Surrogate-model predictions

Compound & Method & Remark & Result \\
\hline
Pm-3m Cu3Au(100) on Fd-3m MgAl2O4(100) & ML-r2SCAN+rVV10 & this method failed a lab check: work of separation & interface separation energy 1.35 J/m² \\
t-ZrO$_{2}$(001)/trigonal SiO$_{2}$(01-11) interface & ML-r2SCAN+rVV10 & - & interface separation energy 2.12 J/m² \\
La(111) bonded to rock salt-structured LiF(110) & ML-r2SCAN+rVV10 & this method failed a lab check: a work of adhesion's change between two substrates & work of interfacial separation per unit area 0.69 J/m² \\
Fm-3m TiC(100) on I4/mmm Sr2TiO4(001) & ML-r2SCAN+rVV10 & this method failed a lab check: work of separation & interface separation energy 0.77 J/m² \\
Ti(10-10)/BiF$_{3}$(010) interface & ML-r2SCAN+rVV10 & this method failed a lab check: work of separation & interface separation energy 3.11 J/m² \\
Ge$_{2}$Sb$_{2}$Te$_{5}$(0001)/Li$_{3}$P(10-10) interface & ML-r2SCAN+rVV10 & - & interface separation energy 0.41 J/m² \\
BeO(10-10)/LaSeF(10-12) interface & ML-r2SCAN+rVV10 & - & interface separation energy 1.14 J/m² \\
Pd$_{3}$S(001)/Rb$_{2}$CaH$_{4}$(001) interface & ML-r2SCAN+rVV10 & this method failed a lab check: work of separation & interface separation energy 1.35 J/m² \\
Ti$_{2}$AlN(0001)/TlCl(100) interface & ML-r2SCAN+rVV10 & this method failed a lab check: work of separation & interface separation energy 1 J/m² \\
ZrGe(010)/TiSi(110) interface & ML-r2SCAN+rVV10 & - & interface separation energy 2.35 J/m² \\
Sb$_{2}$Te$_{3}$(0001)/Ag$_{2}$BaS$_{2}$(0001) interface & ML-r2SCAN+rVV10 & - & interface separation energy 0.54 J/m² \\
Sr$_{3}$V$_{2}$O$_{8}$(01-12)/t-ZrO$_{2}$(001) interface & ML-r2SCAN+rVV10 & - & interface separation energy 0.98 J/m² \\